Estimates, from a fitted model

# ML-estimated band gap [eV]; ML-estimated Debye temperature [K]; ML-estimated melting point [K]; ML-estimated thermal conductivity [W/(cm K)]; ML-estimated hardness [GPa]
Dy(GaS2)3, 2.8 288 1300 0.0120 3.9
Ag2ZnS2O8, 4.3 290 870 0.0095 2.5
orthorhombic AgMgSeBr (Pmma, orthorhombic), 2.5 182 1000 0.0068 0.77
Bi3ClS1.6Se2.4, 0.9 167 930 0.0056 0.80
InAs0.96Sb0.04, 0.36 244 1100 0.124 3.7
RbHgAs, 0.17 159 820 0.0143 1.3
rhombohedral YbHTe (R-3m, rhombohedral), 1.4 198 1300 0.0207 2.6
K2AgBi0.4Sb0.6Br6 (Fm-3m), 2.1 144 730 0.00340 0.67
Ag3LiGe3Te4S2, 1.1 175 800 0.00472 1.8
orthorhombic Yb2Na3RbTe5 (Cmcm, orthorhombic), 1.4 154 1200 0.0083 1.3
tetragonal CuYOS (P4/nmm, tetragonal), 3.0 353 1800 0.0251 4.0
Er2NiMnS6, 0.8 293 1400 0.0144 4.1
Ge2Sb2O4Se, 2.0 266 990 0.0169 3.1
KSbV2Cl8, 2.2 180 660 0.0101 1.4
K0.92Li0.08PO3, 7.3 366 970 0.0157 2.1
Ga0.9In0.1LiS2, 3.8 347 1300 0.058 2.7
KSc2Ag3Se5, 1.4 216 1300 0.0070 1.4
Ga2Tl2Al3Li9Se13, 2.7 226 1100 0.0098 1.9
V2Pb4Se1.5S4.5O21, 2.8 281 990 0.0113 2.3
Cu0.24Fe2.76O4, 1.7 532 1600 0.071 9
ZnSbF5, 5.4 255 720 0.0103 2.1
TeO1.2S0.8, 2.4 203 610 0.0209 2.0
La0.56Ti3Bi3.44O12, 3.6 359 1400 0.0108 5.3
Sn14Zn3H8S6N10, 1.8 235 850 0.0233 2.6